Within ML-r2SCAN+rVV10, amorphous bismuth-titanium-silicon-selenium (34 at.% Bi, 23 at.% Ti, 26 at.% Si and 17 at.% Se) (remark: a learned potential made the glass) is found to have a ΔEf of -0.18 eV/atom. Within ML-r2SCAN+rVV10, amorphous Ti56Hf31La13 oxide (remark: a learned potential made the glass) is found to have a ΔEf of -3.53 eV/atom. Within ML-r2SCAN+rVV10, amorphous Ge31.3Si2O66.7 (remark: a learned potential made the glass) is found to have a ΔEf of -1.78 eV/atom. Within ML-r2SCAN+rVV10, amorphous hafnium-antimony-sulfur (11 at.% Hf, 10 at.% Sb and 79 at.% S) (remark: a learned potential made the glass) is found to have a ΔEf of -0.34 eV/atom. amorphous Te71La20Ni9 oxide was studied in ML-r2SCAN+rVV10 (remark: a learned potential made the glass), where its ΔEf equals -1.66 eV/atom. Within ML-r2SCAN+rVV10, amorphous Si21.3Ge9.5Ga3O66.2 (remark: a learned potential made the glass) is found to have a ΔEf of -2.52 eV/atom. amorphous zinc-silicon-oxygen-hydrogen (52 at.% Zn, 10 at.% Si, 10 at.% O and 28 at.% H, mass density 2.177 g cm⁻³) was studied in ML-r2SCAN+rVV10 (remark: a learned potential made the glass), where its ΔEf equals -0.19 eV/atom. Within ML-r2SCAN+rVV10, amorphous Sc22.5P8.6Si4.6O64.3 (remark: a learned potential made the glass) is found to have a ΔEf of -3.35 eV/atom.